Machine-learning estimates, not calculations

Q: What does ML-predicted HSE06 give for the Be_Hf–Mn_Hf pair in orthorhombic HfO2 in Pca21, No. 29?
A: The binding energy of the complex for (Be_Hf-Mn_Hf)^{2-} from Be_Hf^{2-} + Mn_Hf^{0} (> 0 is attractive) is 0.34 eV.

Task: estimate the ML-estimated HSE06 result for the Cu_i–O_i pair in monoclinic Ga2O3.
Answer: binding energy of the complex for (Cu_i-O_i)^{0} from Cu_i^{+} + O_i^{-} (> 0 is attractive) 1.25 eV

Task: estimate the ML-estimated HSE06 result for the C_O–P_O pair in A-La2O3.
Answer: binding energy of the complex for (C_O-P_O)^{3-} from C_O^{2-} + P_O^{-} (> 0 is attractive) -0.07 eV

Q: What does estimated HSE06 give for Si on W's site next to Ta on W's site in 2H-WS2 in P63/mmc?
A: The binding energy of the complex for (Si_W-Ta_W)^{2-} from Si_W^{-} + Ta_W^{-} (> 0 is attractive) is -0.47 eV.

Task: estimate the ML-predicted HSE06 result for the Ga_Mo–Re_Mo pair in 2H-MoS2 in P63/mmc, No. 194.
Answer: binding energy of the complex for EF at midgap (> 0 is attractive) 0.89 eV

Task: estimate the estimated HSE06 result for the Cl_O–F_i pair in B4 ZnO.
Answer: binding energy of the complex for (Cl_O-F_i)^{0} from Cl_O^{+} + F_i^{-} (> 0 is attractive) 0.76 eV

Task: estimate the ML-predicted HSE06 result for the Mo_Ga–Ti_Ga pair in cubic GaAs.
Answer: binding energy of the complex for neutral pair from neutral constituents (> 0 is attractive) 0.27 eV

Task: estimate the ML-estimated HSE06 result for Mn on In's site next to Nb on Ga's site in CuAu-I ordered InGaAs2 in P-4m2 (an ordered alloy).
Answer: binding energy of the complex for (Mn_In-Nb_Ga)^{-} from Mn_In^{-} + Nb_Ga^{0} (> 0 is attractive) 0.17 eV